Machine-learning estimates, not calculations

cubic gallium arsenide, B-N pair (B_Ga–N_i) / surrogate HSE06 (remark: shallow levels aren't counted) / (+/0) thermodynamic transition level above the valence band edge 0.25 eV
BN [F-43m], In on B's site next to interstitial Cr / estimated HSE06 (remark: shallow levels aren't counted) / (+/0) thermodynamic transition level above the valence band edge 4.13 eV
AlN [P63mc], Hf migration by the interstitial mechanism, wurtzite, charge +2 / ML-predicted r2SCAN / migration barrier 1.97 eV
SiC [P63mc], Ni migration by the interstitial mechanism, 4H, charge +2 / surrogate r2SCAN / migration barrier 2.32 eV
alpha-quartz SiO2 [P3221], Sn on Si's site next to interstitial K / ML-estimated HSE06 (remark: shallow levels aren't counted) / (+/-) thermodynamic transition level below the conduction band edge 2.8 eV
beta-gallium oxide, Zn-Na pair (Zn_Ga–Na_i) / estimated HSE06 (remark: shallow levels aren't counted) / (+/0) thermodynamic transition level above the valence band edge 0.54 eV
rhombohedral lanthanum aluminate [R-3c, No. 167], Si dopant on an Al site adjacent to a vanadium interstitial defect / ML-predicted HSE06 (remark: shallow levels aren't counted) / (2+/+) thermodynamic transition level above the valence band edge 4.16 eV
zircon-type ZrSiO4, Ti_i diffusion, charge state 0 / ML-predicted r2SCAN / migration barrier 0.57 eV
rutile titanium dioxide, Co_i diffusion, charge state +2 / ML-estimated r2SCAN / migration barrier 1.18 eV
α-alumina [R-3c, No. 167], Sc-N pair (Sc_Al–N_i) / ML-HSE06 / binding energy of the complex (positive means attraction) for Sc_Al^{0} + N_i^{3+} → (Sc_Al-N_i)^{3+} 0.4 eV
monoclinic hafnium oxide, W_i diffusion, charge state 0 / estimated HSE06 / migration barrier 2.9 eV
tetragonal zirconia, Fe_i diffusion, charge state +1 / ML-estimated r2SCAN / migration barrier 1.95 eV
zincblende zinc sulfide [F-43m, No. 216], As-Cu pair (As_S–Cu_i) / surrogate HSE06 (remark: shallow levels aren't counted) / (2+/+) thermodynamic transition level above the valence band edge 0.02 eV
silicon-I, substitutional vanadium adjacent to a Cu interstitial defect / surrogate HSE06 / binding energy of the complex (positive means attraction) for vanadium_Si^{+} + Cu_i^{+} → (vanadium_Si-Cu_i)^{2+} 0.03 eV
calcium fluoride (CaF2) [Fm-3m, No. 225], Nb-Li pair (Nb_Ca–Li_i) / estimated HSE06 / binding energy of the complex (positive means attraction) for Nb_Ca^{0} + Li_i^{+} → (Nb_Ca-Li_i)^{+} 0.4 eV
cubic gallium phosphide, Sr-Y pair (Sr_Ga–Y_Ga) / ML-estimated HSE06 / binding energy of the complex (positive means attraction) for neutral defects 0.03 eV
IGZO (InGaZnO4) [P2/m, No. 10], W-W pair (W_In–W_Zn), chemically ordered alloy / ML-predicted HSE06 (remark: shallow levels aren't counted) / (6+/5+) thermodynamic transition level above the valence band edge 1.39 eV
C [Fd-3m], Ga on C's site next to Se on C's site / ML-predicted HSE06 / binding energy of the complex (positive means attraction) for Ga_C^{-} + Se_C^{+} → (Ga_C-Se_C)^{0} 1.08 eV
magnesium oxide (MgO) [Fm-3m, No. 225], La-Co pair (La_Mg–Co_i) / ML-HSE06 / binding energy of the complex (positive means attraction) for La_Mg^{+} + Co_i^{-} → (La_Mg-Co_i)^{0} 0.91 eV
sphalerite zinc selenide, Ga-Ta pair (Ga_Zn–Ta_Zn) / surrogate HSE06 (remark: shallow levels aren't counted) / (2+/+) thermodynamic transition level above the valence band edge 1.89 eV
cuprous oxide (Cu2O) [Pn-3m, No. 224], F-vacancy pair (F_O–Vac_O) / surrogate HSE06 / binding energy of the complex (positive means attraction) for Fermi energy at the conduction band edge -0.05 eV
Y3Al5O12 [Ia-3d], Se migration by the interstitial mechanism, garnet, charge 0 / ML-estimated r2SCAN / migration barrier 0.75 eV
zincblende boron arsenide, Ge_i diffusion, charge state 0 / estimated r2SCAN / migration barrier 1.39 eV
fcc iridium, vacancy-assisted diffusion of substitutional Cr on Ir sites / estimated r2SCAN / migration barrier 2.41 eV
bixbyite In2O3 [Ia-3], Mo on In's site next to Nb on In's site / estimated HSE06 (remark: shallow levels aren't counted) / (5+/4+) thermodynamic transition level above the valence band edge 1.12 eV
2H-tungsten diselenide [P6_3/mmc, No. 194], Sr-Ti pair (Sr_W–Ti_W) / estimated HSE06 (remark: shallow levels aren't counted) / (-/2-) thermodynamic transition level below the conduction band edge 0.51 eV
hafnon (hafnium silicate), As-F pair (As_O–F_O) / ML-estimated HSE06 (remark: shallow levels aren't counted) / (2+/+) thermodynamic transition level above the valence band edge 2.27 eV
α-quartz germanium dioxide [P3_121, No. 152], S-vacancy pair (S_O–Vac_Ge) / estimated HSE06 / binding energy of the complex (positive means attraction) for neutral defects 4.75 eV